Estimated by a model fitted to DFT

estimated r2SCAN+rVV10 run on R-3m TlErS2(0001) grown on P63/mmc GaS(0001) finished: interfacial work of separation = 0.16 J/m2